Machine-learning estimates, not calculations

TiO2 [P42/mnm], Se_O–V_O pair in charge state 0, rutile by ML-HSE06 -> migration barrier 2.66 eV
hexagonal La2O3, interstitial Cu in charge state 0 by surrogate HSE06 -> long-range migration barrier 0.63 eV
α-Al2O3, +1 state of P_O + V_O complex by surrogate r2SCAN -> migration energy 2.67 eV
Ag [Fm-3m], vacancy-assisted Pt on Ag sites (with V_Ag), fcc by estimated r2SCAN -> migration barrier 0.87 eV
orthorhombic Si2N2O, Mn on interstitial sites in the +2 charge state by ML-r2SCAN -> diffusion barrier 0.44 eV
GeO2, S_O bound to a nearest-neighbour O vacancy, q = 0, rutile by estimated r2SCAN -> activation energy for migration 3.73 eV
CdTe [F-43m], Si_i in the +1 charge state, zinc-blende by surrogate r2SCAN -> diffusion barrier 0.63 eV
ZrO2 [P21/c], -5 state of B on the Zr site paired with a Zr vacancy, monoclinic by ML-predicted r2SCAN -> migration barrier 2.24 eV
SiC [#216], migration of the vanadium interstitial, 3C, +2 charge state by surrogate HSE06 hybrid DFT -> migration barrier 3.1 eV
ZnSe [F-43m], C_i carrying total charge +2, zinc-blende by ML-predicted r2SCAN -> rate-limiting migration barrier 0.89 eV
SiGe, 0 state of Ni_int, ordered zinc-blende by ML-estimated r2SCAN -> migration energy 0.5 eV
AlN, Pt atom at an interstitial site [+1], wurtzite by ML-estimated r2SCAN -> rate-limiting migration barrier 1.1 eV